Machine-learning estimates for possibly hypothetical materials (not simulated directly):

Formula	Symmetry	Functional	Result
CoNb3	Pm-3n	ML-r2SCAN, quasi-harmonic to first order	average linear CTE at room temperature (r2SCAN) 6.5 ×10⁻⁶ K⁻¹
γ-tantalum oxide nitride	-	ML-r2SCAN, quasi-harmonic to first order	average linear CTE at room temperature (r2SCAN) 2.1 ×10⁻⁶ K⁻¹
tetragonal YRuGaSb3	I4/mmm	ML-r2SCAN	average linear thermal expansion coefficient at room temperature 13.3 ×10⁻⁶ K⁻¹
cubic Mn3TaN4	Pm-3m	ML-r2SCAN	average linear thermal expansion coefficient at room temperature 9.6 ×10⁻⁶ K⁻¹
TlFeUSe3	Cmcm	ML-r2SCAN+rVV10, quasi-harmonic to first order	average linear CTE at room temperature (r2SCAN) 18.4 ×10⁻⁶ K⁻¹
tetragonal InCu2BiO6	I4/mcm	ML-r2SCAN	average linear thermal expansion coefficient at room temperature 9.0 ×10⁻⁶ K⁻¹
ScRu2Si2	I4/mmm	ML-r2SCAN	average linear thermal expansion coefficient at room temperature 7.3 ×10⁻⁶ K⁻¹
CaCo2O4	Fd-3m	ML-r2SCAN, quasi-harmonic to first order	average linear CTE at room temperature (r2SCAN) 5.4 ×10⁻⁶ K⁻¹
Al6GaSb3As4	P-4	ML-r2SCAN+rVV10	average linear thermal expansion coefficient at room temperature 4.8 ×10⁻⁶ K⁻¹
cubic Ta3V3N	Fd-3m	ML-r2SCAN, quasi-harmonic to first order	average linear CTE at room temperature (r2SCAN) 5.7 ×10⁻⁶ K⁻¹
tetragonal Re4In3	I4/mmm	ML-r2SCAN, quasi-harmonic to first order	average linear CTE at room temperature (r2SCAN) 8.9 ×10⁻⁶ K⁻¹
triclinic ZnGa2Se3S	P1	ML-r2SCAN, quasi-harmonic to first order	average linear CTE at room temperature (r2SCAN) 8.6 ×10⁻⁶ K⁻¹
orthorhombic NbAgIr	Pnma	ML-r2SCAN, quasi-harmonic to first order	average linear CTE at room temperature (r2SCAN) 9.5 ×10⁻⁶ K⁻¹
rhombohedral VCrSi2	R-3m	ML-r2SCAN, quasi-harmonic to first order	average linear CTE at room temperature (r2SCAN) 8.9 ×10⁻⁶ K⁻¹
monoclinic Tm2TeCS	C2/c	ML-r2SCAN	average linear thermal expansion coefficient at room temperature 9.9 ×10⁻⁶ K⁻¹
Sr4Te6S19	I23	ML-r2SCAN, quasi-harmonic to first order	average linear CTE at room temperature (r2SCAN) 20.9 ×10⁻⁶ K⁻¹
tetragonal ditantalum silicide	I4/mcm	ML-r2SCAN	average linear thermal expansion coefficient at room temperature 5.6 ×10⁻⁶ K⁻¹
cubic Zr8In2BSe2	Fd-3m	ML-r2SCAN	average linear thermal expansion coefficient at room temperature 8.8 ×10⁻⁶ K⁻¹
hexagonal LaRe5	P6/mmm	ML-r2SCAN, quasi-harmonic to first order	average linear CTE at room temperature (r2SCAN) 5.9 ×10⁻⁶ K⁻¹
hexagonal TaTi2	P6_222	ML-r2SCAN	average linear thermal expansion coefficient at room temperature 6.9 ×10⁻⁶ K⁻¹
Hf4CN	P21/c	ML-r2SCAN, quasi-harmonic to first order	average linear CTE at room temperature (r2SCAN) 5.7 ×10⁻⁶ K⁻¹
hexagonal CrTa3N4	P-6m2	ML-r2SCAN	average linear thermal expansion coefficient at room temperature 5.2 ×10⁻⁶ K⁻¹
tetragonal NiSiBO4	I-4	ML-r2SCAN	average linear thermal expansion coefficient at room temperature 4.3 ×10⁻⁶ K⁻¹
Dy3NS3	Pnma	ML-r2SCAN	average linear thermal expansion coefficient at room temperature 10.0 ×10⁻⁶ K⁻¹
tetragonal Cd2Ni4TlSb	P4/mmm	ML-r2SCAN, quasi-harmonic to first order	average linear CTE at room temperature (r2SCAN) 19.1 ×10⁻⁶ K⁻¹
tetragonal Zr4VCrMo4	I4/m	ML-r2SCAN, quasi-harmonic to first order	average linear CTE at room temperature (r2SCAN) 7.0 ×10⁻⁶ K⁻¹
rhombohedral Sr3ZnPtO6	R-3c	ML-r2SCAN	average linear thermal expansion coefficient at room temperature 12.8 ×10⁻⁶ K⁻¹
MnPd4	I4/m	ML-r2SCAN, quasi-harmonic to first order	average linear CTE at room temperature (r2SCAN) 12.7 ×10⁻⁶ K⁻¹
tetragonal SrLaFeO4	I4mm	ML-r2SCAN+U	average linear thermal expansion coefficient at room temperature 10.9 ×10⁻⁶ K⁻¹
monoclinic Ac3Ta2N5S2	C2	ML-r2SCAN, quasi-harmonic to first order	average linear CTE at room temperature (r2SCAN) 8.0 ×10⁻⁶ K⁻¹
hexagonal BiPmO3	P6_3/mmc	ML-r2SCAN, quasi-harmonic to first order	average linear CTE at room temperature (r2SCAN) 5.8 ×10⁻⁶ K⁻¹
monoclinic BaMg2Si2O7	C2/c	ML-r2SCAN, quasi-harmonic to first order	average linear CTE at room temperature (r2SCAN) 10.7 ×10⁻⁶ K⁻¹